Estimates from a network trained on simulations for known or invented materials (not first-principles results)

With ML-r²SCAN+rVV10 with HSE06 band edges, we obtain for Os(0001)/AlF3(01−12) an n-type barrier height of 2.42 eV.
With ML-r²SCAN, we obtain for SrZnP3O2N5 [P21/c] an average electron effective mass of 0.62 m_0.
With ML-r²SCAN, we obtain for Pb0.51Sn0.49Ox glass (remark: a learned potential made the glass) a static dielectric constant of 17.6.
With ML-r²SCAN+rVV10, we obtain for Ac2GeBrCl [Pbcm] an average electron effective mass of 0.41 m_0.
With ML-r²SCANh, we obtain for RbTiOF3 [C2221] a high-frequency dielectric constant ε_∞ of 2.62.
Calculations on Cs6CaH30Ru3Pt [I23] with ML-r²SCAN yield a hole mass of 32.1 m_0.
Calculations on LaPd3 on AlN(10-10) with ML-r²SCAN yield an interface energy E_int of 1.59 J/m2.
Calculations on β-Al1.5In0.5O3/β-Al0.5In0.25Ga1.25O3 on β-Al1.25In0.25Ga0.5O3(010) with an ML model of a dielectric-dependent hybrid + SOC (remark: this method failed a lab check) yield a barrier height for holes going from the first layer to the second layer of -0.34 eV.
Calculations on double-layer Bi2Se2Te with ML-r²SCAN+rVV10 (remark: this method failed a lab check) yield a W_sep of 0.292 J/m2.
Calculations on the single-layer MoSi2N4/Ni(111) interface with ML-r²SCAN+rVV10 with HSE06 band edges (remark: this method failed a lab check) yield an n-type barrier height of 0.23 eV.
With ML-r²SCAN+rVV10, we obtain for double-layer CoC2N2Te2 (remark: this method failed a lab check) a W_sep of 0.247 J/m2.
Calculations on HfPb on amorphous HfO2 with ML-r²SCAN (remark: a learned potential made the glass; this method failed a lab check) yield an effective work function of 3.62 eV.
Calculations on P-3m1 MgI2(0001) on top of Pnnm In4Se3(010) with ML-r²SCAN+rVV10 with HSE06 band edges yield a barrier height for holes going from the film to the substrate of -2.10 eV.
With ML-r²SCAN+rVV10, we obtain for amorphous Zn50B50 oxide (remark: a learned potential made the glass) an E of 70 GPa.
With ML-r²SCAN, we obtain for a neutral Se vacancy in GeBeSe2 [I-42d] (Se-rich) a formation energy of 2.97 eV.
With an ML model of a dielectric-dependent hybrid + SOC, we obtain for the KNbO3–BaxCa1−xZrO3 (x = 0.5) heterointerface, pseudomorphic on KTaO3(001) (remark: this method failed a lab check) a barrier height for holes going from the first layer to the second layer of 0.40 eV.